Crystal, Space group, Theory, Remark, Result
1L SnS on a NiTe₂ electrode, -, ML-r2SCAN+rVV10 with HSE06 band edges, this method failed a lab check, barrier height Φ_Bn 1.2 eV
(010)-oriented Rb₂Ca₂(SO₄)₃ surface, P2₁2₁2₁, ML-r²SCAN, -, γ_surf 0.5 J m-2
Ge₁₃H₁₁N₃O₃S, C2, ML-r2SCAN+rVV10, -, hole effective mass m_p* 2.0 m₀
(131)-oriented TiMnSi₄ surface, Cmmm, ML-r²SCAN, -, γ_surf 1.7 J m-2